ML-r2SCAN+rVV10 gives cubic GaSb(110) on top of cubic BeS(110) (remark: this method failed a lab check) a work of separation of 0.18 J m-2.
ML-r2SCAN meta-GGA gives a PdTe/β-Ga2O3(-201) Schottky junction an interfacial energy of 1.27 J m-2.
ML-r2SCAN+rVV10 with HSE06 band edges predicts that Ru(0001) deposited on CaMoO4(112) (scheelite structure) has an n-type barrier height of 0.81 eV.
ML-r2SCAN meta-GGA gives Ta2Ti12Mn3Si4B18 in P1 a bulk elastic modulus of 221 GPa.
ML-r2SCAN meta-GGA predicts that the CaHfN2(103) surface in P4_32_12 has an ionisation energy of 3.26 eV.
ML-revTPSS gives YRh3Si2 in Imma an estimated VBM–CBM gap of 0.00 eV.
ML-r2SCAN with HSE06 band edges predicts that a Sc3CoC4/ZnS(001) Schottky junction (remark: this method failed a lab check) has an n-type barrier height of 0.77 eV.
ML-r2SCAN+rVV10 gives TlCr2GeTe2Se9 in P21/c (remark: without LO-TO splitting) an ω_max(Γ) of 291 cm^-1.
ML-r2SCAN meta-GGA predicts that the Bi4ZnO9(100) surface in P2/c has a γ_surf of 0.51 J m-2.
ML-r2SCAN meta-GGA predicts that SrCaHf4Zn2O12 in P3 has an estimated VBM–CBM gap of 4.51 eV.
ML-r2SCAN meta-GGA predicts that Nb3Pt on ZnO(0001) has an interfacial energy of -1.21 J m-2.
ML-r2SCAN+D4 predicts that HfV4Te6Se3 in Cm has a modulus of elasticity in shear of 21.7 GPa.